Surrogate-model predictions

Pm-3m RbCaF3(100) on P3121 Te(10-10); surrogate r2SCAN+rVV10; ideal work of separation (W_sep): 0.2 J/m²
Cr₃C₂ (001) (Pnma)/FeNi (100) (P4/mmm) interface; surrogate r2SCAN+rVV10; ideal work of separation (W_sep): 4.9 J/m²
V₂AlC (0001) (P6₃/mmc)/TbZn (111) (Pm-3m) interface; surrogate r2SCAN+rVV10; ideal work of separation (W_sep): 3.7 J/m²
Ti₃AlC₂ (0001) (P6₃/mmc)/HoTl (110) (Pm-3m) interface; surrogate r2SCAN+rVV10; ideal work of separation (W_sep): 3.1 J/m²
Mo₂B (101) (I4/mcm)/ZrTe (10-11) (P-6m2) interface; surrogate r2SCAN+rVV10; ideal work of separation (W_sep): 3.6 J/m²
Ag₃Sn (100) (Pmmn)/HfSe₃ (001) (P2₁/m) interface; surrogate r2SCAN+rVV10 (remark: this method failed a lab check: work of separation); ideal work of separation (W_sep): 0.8 J/m²
Pm-3m MgAg(100) on P63/mmc Dy(0001); surrogate r2SCAN+rVV10; ideal work of separation (W_sep): 2.3 J/m²
YbIn (110) (Pm-3m)/Ca₃PN (110) (Pm-3m) interface; surrogate r2SCAN+rVV10 (remark: this method failed a lab check: work of separation); ideal work of separation (W_sep): 1.1 J/m²
F-43m ZnS(100) on P4/nmm LaCuOS(102); surrogate r2SCAN+rVV10; ideal work of separation (W_sep): 1 J/m²
TbTe (100) (Fm-3m)/SnTe (110) (Fm-3m) interface; surrogate r2SCAN+rVV10 (remark: this method failed a lab check: work of separation); ideal work of separation (W_sep): 0.8 J/m²
Rb₂PtCl₆ (111) (Fm-3m)/InN (0001)A (P6₃mc) interface; surrogate r2SCAN+rVV10; ideal work of separation (W_sep): 0.8 J/m²
HoHg (111) (Pm-3m)/NbAs₂ (20-1) (C2/m) interface; surrogate r2SCAN+rVV10; ideal work of separation (W_sep): 2.6 J/m²
Cu₂ZnSiS₄ (010) (Pmn2₁)/MgI₂ (0001) (P-3m1) interface; surrogate r2SCAN+rVV10; ideal work of separation (W_sep): 0.2 J/m²
Mg₃Sb₂ (10-11) (P-3m1)/GaGeTe (0001) (R-3m) interface; surrogate r2SCAN+rVV10; ideal work of separation (W_sep): 0.2 J/m²
I4/mmm Nd2O2Te(103) on Fm-3m ZrO2(110); surrogate r2SCAN+rVV10; ideal work of separation (W_sep): 1.3 J/m²
TbMg (100) (Pm-3m)/NiSb (10-11) (P6₃/mmc) interface; surrogate r2SCAN+rVV10; ideal work of separation (W_sep): 3.2 J/m²